Estimates only: a machine-learned model predicted what each named method would give, and no value below is a calculation or measurement. Some random noise has been added.

Property: pairing energy (neutral pair from neutral constituents, positive means attraction); system: Cl on O's site next to Cl on O's site in Cu2O (Pn-3m); ML-estimated HSE06 hybrid DFT value: 1.19 eV.
The table lists the ML-estimated r2SCAN meta-GGA segregation energy per dopant atom for the iron interstitial at the interface of Ti₃Au (relaxed from COD 1510314) on Si(001) (remark: an idealized interface) as about -2.24 eV.
The table lists the ML-estimated r2SCAN meta-GGA bulk-to-interface transfer energy (dopant energy at the best interface site minus that in the semiconductor) for the Nb₃Pt/Si(001) heterointerface hosting the Zr_i defect (remark: an idealized interface) as -2.90 eV.
The ML-estimated HSE06 hybrid DFT number for the association energy (> 0 is attractive) for neutral pair from neutral constituents of Na_Si–Na_i in diamond cubic Si (Fd-3m) is about 2.04 eV.
The ML-estimated r2SCAN meta-GGA value of the interface segregation energy (referenced to the dopant inside the semiconductor, negative if the best interface site attracts it) for zinc at an interstitial site at the boundary between SiGe(001) and a film of VIr (remark: an idealized interface) is -1.99 eV.
Evaluating the E_bind (positive = bound) for neutral defects for the manganese-aluminum pair (Mn_Hf–Al_Hf) in monoclinic HfO₂ with ML-estimated HSE06 hybrid DFT gives 1.1 eV.
The ML-estimated r2SCAN meta-GGA data give the dopant segregation energy (positive if the dopant prefers the semiconductor interior to every interface site) for germanium substituting for Si in the interfacial region of Yb₃Ge₅/Si(111) (remark: an idealized interface) as -0.2 eV.
